{"compound": "YbSrIn", "space_group": "P-62m", "method": "ML-r²SCAN", "interband ε2 (0.75 eV)": 32.2}
{"compound": "CuNiSbTe", "space_group": "#166", "method": "ML-r²SCAN", "interband ε2 (0.75 eV)": 50.0}